Surrogate-model predictions

Cu (111) [Fm-3m]/K2S (111) [Fm-3m] / ML-estimated r²SCAN+rVV10 (remark: this method failed a lab check: work of separation) / work of separation 0.41 J m⁻²
R-3c Al2O3(01-12) on P63mc MgTe(10-10) / ML-estimated r²SCAN+rVV10 / work of separation 0.73 J m⁻²
PtP2 (110) [Pa-3]/Sb2Se3 (100) [Pnma] / ML-estimated r²SCAN+rVV10 / work of separation 0.76 J m⁻²
ThIr5 (10-10) [P6/mmm]/Pr (0001) [P63/mmc] / ML-estimated r²SCAN+rVV10 / work of separation 4.1 J m⁻²